formula & space group & functional & colour CIELAB (L*) \\
\hline
In$_5$Te$_5$Se$_2$ & C2/m & ML-r2SCAN+rVV10 & 69.9 \\
Sc$_5$Ru$_6$Si & Immm & ML-r²SCAN & 68.3 \\
CoBe$_2$ & P6/mmm & ML-r²SCAN & 79.1 \\
Al$_5$Si$_2$ & Cmcm & ML-r²SCAN & 92.0 \\
Tl$_3$BiTe & P2$_1$/m & ML-r2SCAN+rVV10 & 78.9 \\
Ca$_6$Ni$_4$Ge$_{10}$Mo$_6$C$_3$ & I4/mmm & ML-r²SCAN & 75.5 \\
antiperovskite Sm$_3$AlC & - & ML-r²SCAN & 75.9 \\
ScCrRh$_6$ & P4/mmm & ML-r²SCAN & 86.6 \\
NdPdGe$_2$ & Immm & ML-r²SCAN & 76.1 \\
LaYSnS & Cccm & ML-r2SCAN+rVV10 & 68.7 \\
Zr$_8$CoSb$_2$MoIr & Cc & ML-r²SCAN & 77.4 \\
ScTi$_6$Sn$_6$ & P6/mmm & ML-r²SCAN & 74.5 \\
Sm2Ti3Zn3Ga2Ru2 & R-3m & ML-r²SCAN & 78.3 \\
Mo$_2$PtSe$_6$ & C2/m & ML-r2SCAN+rVV10 & 68.7 \\
In2GaSbTe4 & P2/m & ML-r2SCAN+rVV10 & 85.1 \\
Sr6CuSb2 & P-62m & ML-r²SCAN & 61.4 \\
Os$_5$Zn$_4$Ga & P4/mmm & ML-r²SCAN & 74.1 \\
ZnBPdPt$_2$Rh$_3$ & R3 & ML-r²SCAN & 84.5 \\
In$_{12}$Sn & I4/mmm & ML-r²SCAN & 95.9 \\
V2Cd3PdRu & Fmmm & ML-r²SCAN & 80.7 \\
Fe6Cu3Ag6BPd8 & R3m & ML-r²SCAN & 81.5 \\
NaNbSb & P4/nmm & ML-r2SCAN+rVV10 & 69.7 \\
Ba$_6$SeAs & Pm$\bar{3}$ & ML-r²SCAN & 61.9 \\
La$_2$Ni$_4$GaAl & P$\bar{3}$m1 & ML-r²SCAN & 78.6 \\